Estimated by a model fitted to DFT

| Compound | Theory | Remark | Work of separation [J/m²] |
|---|---|---|---|
| Pa-3 PtAs2(100) on I-4 Cu2ZnGeTe4(001) | surrogate r2SCAN+rVV10 | - | 1.2 |
| I4/m Ti4O5(100) on Im-3m W(110) | surrogate r2SCAN+rVV10 | - | 3.5 |
| Al(110) on ZrN(100) | surrogate r2SCAN+rVV10 | - | 1.6 |
| Nb4O5(100) on NiTe2(0001) | surrogate r2SCAN+rVV10 | - | 2 |
| Cmcm VB(010) on Fm-3m SrSe(100) | surrogate r2SCAN+rVV10 | this method failed a lab check: work of separation | 1.3 |
| F-43m HoAuSn(110) on I-42d CuInSe2(110) | surrogate r2SCAN+rVV10 | - | 1.4 |
| HfIr3(111) on ScAl3(111) | surrogate r2SCAN+rVV10 | - | 5 |
| SmRh(110) on PbF2(111) | surrogate r2SCAN+rVV10 | this method failed a lab check: work of separation | 1.7 |